Estimated by a model fitted to DFT

orthorhombic Ba2ZnSb2(110) on top of hexagonal YSF(0001) / surrogate r²SCAN+rVV10 / interface separation energy 0.81 J m⁻²
Pm-3m TbHg(111) on P63/mmc Li3As(0001) / surrogate r²SCAN+rVV10 (remark: this method failed a lab check: work of separation) / interface separation energy 1.28 J m⁻²
HfO2(100) (Pca21) on top of cubic RbGeI3(100) / surrogate r²SCAN+rVV10 / interface separation energy 0.49 J m⁻²
tetragonal ScPO4(110) on top of monoclinic MgV2O6(001) / surrogate r²SCAN+rVV10 / interface separation energy 1.06 J m⁻²
Ce(001) deposited on β-YF3-type YF3(111) / surrogate r²SCAN+rVV10 (remark: this method failed a lab check: a work of adhesion's change between two substrates) / work of interfacial separation per unit area 1.03 J m⁻²
tetragonal Zr3Te(100) on top of cubic LaMg(100) / surrogate r²SCAN+rVV10 / interface separation energy 2.25 J m⁻²
orthorhombic YSi(001) on top of tetragonal Hf2Ge(211) / surrogate r²SCAN+rVV10 / interface separation energy 2.37 J m⁻²
I41/amd Mo2N(001) on C2/m TiO(20-1) / surrogate r²SCAN+rVV10 / interface separation energy 3.74 J m⁻²